Machine-learning estimates, not calculations

When P4/mbm Nb3B2(100) on P-6m2 TaN(10-10) is calculated with ML-estimated r²SCAN+rVV10, the interfacial work of separation is 3.26 J m-2. We ran ML-estimated r²SCAN+rVV10 on R-3c MgCO3(10-14) on R-3c ScBO3(10-14) and found that its interfacial work of separation is 1.92 J m-2. When tetragonal CdSnP₂ (110) covered by C49 ZrSi₂ (010) is calculated with ML-estimated r²SCAN+rVV10 (remark: this method failed a lab check: work of separation), the interfacial work of separation is 2.06 J m-2. When orthorhombic FeSe₂ (101) covered by tetragonal AgIn₅Se₈ (001) is calculated with ML-estimated r²SCAN+rVV10, the interfacial work of separation is 0.61 J m-2.